Estimates, from a fitted model

# ML-estimated thermal conductivity [W/m·K]; ML-estimated formation enthalpy [eV per atom]
Ba₄Sn₃O₁₀, 3.60 -2.6
MgNi₄O₅, 16.7 -1.6
AgSbPbSe3, 0.353 -0.31
Sc5Si4, 3.56 -0.9
VO0.93Zr0.08 (Fm-3m), 6.6 -2.2
Ge₀.₇₇Sn₀.₂₃, 8.2 0.02
NbVSn, 5.8 -0.22
CaBe₂Ni₂Ge₂P₆, 7.1 -0.48